| Formula | Space group | Theory | Long-wavelength Δn |
|---|---|---|---|
| K14Sc7Be2Si7Te29Se | P-1 | ML-r²SCAN shifted to the HSE06 gap + SOC | 0.220 |
| HoGaO3 | P21/m | ML-r²SCAN+U shifted to the HSE06 gap | 0.041 |
| CsRbKAuPb3Sn | P21/m | ML-r²SCAN shifted to the HSE06 gap + SOC | 1.10 |
| K2Zn(SeO3)2 | R-3m | ML-r²SCAN shifted to the HSE06 gap | 0.159 |
| TlAuNpSe3 | Cmcm | ML-r²SCAN shifted to the HSE06 gap | 0.271 |
| Mg5TeSe4 | R3 | ML-r²SCAN+rVV10 shifted to the HSE06 gap | 0.0052 |
| CaSrLa2O5 | P21/c | ML-r²SCAN shifted to the HSE06 gap | 0.031 |
| lithium orthothiostannate | P212121 | ML-r²SCAN+rVV10 shifted to the HSE06 gap | 0.031 |
| CsNi2Se3 | P-3m1 | ML-r²SCAN+rVV10 shifted to the HSE06 gap | 0.90 |
| KNaMnBr4 | P21/m | ML-r²SCAN+U shifted to the HSE06 gap | 0.0203 |
| Ti5V14O24 | P-3m1 | ML-r²SCAN+U shifted to the HSE06 gap | 0.093 |
| EuLu2F8 | C2/m | ML-r²SCAN shifted to the HSE06 gap | 0.0215 |
| FrPbCl3 | P4/mbm | ML-r²SCAN shifted to the HSE06 gap + SOC | 0.037 |
| AgMn3Al2O6(OH)6 | C2/m | ML-r²SCAN+U+rVV10 shifted to the HSE06 gap | 0.197 |
| Cu3(AsO4)2(O2)4 | C2/m | ML-r²SCAN+U shifted to the HSE06 gap | 0.44 |
| SbTiWO6 | Cc | ML-r²SCAN+U shifted to the HSE06 gap | 0.173 |
| Rb2NaInAs2 | Ibam | ML-r²SCAN+rVV10 shifted to the HSE06 gap | 0.140 |
| BaGa12Se12 | P31c | ML-r²SCAN shifted to the HSE06 gap | 0.034 |
| Ba8H2As4O | I4/mmm | ML-r²SCAN+rVV10 shifted to the HSE06 gap | 0.066 |
| Sb2PbF14 | P-1 | ML-r²SCAN+rVV10 shifted to the HSE06 gap | 0.0261 |
| Tl2Fe2Co2AgF12 | R-3 | ML-r²SCAN+U shifted to the HSE06 gap | 0.0092 |
| Mg3Ce2PuN6 | C2/m | ML-r²SCAN shifted to the HSE06 gap | 0.31 |
| Rb2CaZn2Se4 | C2/m | ML-r²SCAN+rVV10 shifted to the HSE06 gap | 0.058 |
| K3YBi2Pt3Se9 | Cc | ML-r²SCAN+rVV10 shifted to the HSE06 gap | 0.32 |